Estimates, from a fitted model

For each compound: ML-estimated Debye temperature [kelvins]; ML-estimated ΔH_f [eV/at.]; ML-estimated average volume per atom [Å³]; ML-estimated melting temperature T_m [K]; ML-estimated thermal conductivity k [W/(cm K)]
LiCu3P4S12, 252 -0.42 21 810 0.0143
AlBa2O6Ta, 482 -3.40 12.8 2300 0.0449
Fe6Cr6N, 503 -0.07 11.4 1600 0.0443
V0.25Ta0.75, 252 -0.02 17.2 2500 0.259
Cu1.6Pt0.4Sb2Sr, 220 -0.58 22 1300 0.157
Fe0.92Ru0.08Si2, 719 -0.35 12.6 1600 0.132
CaLiAs, 386 -1.16 21 1600 0.0421
YPd, 244 -0.86 22 1700 0.476
Ru0.82Au0.18 [No. 194], 417 0.11 14.2 2100 0.58
Ta2MgAl3, 428 -0.26 16.7 1800 0.204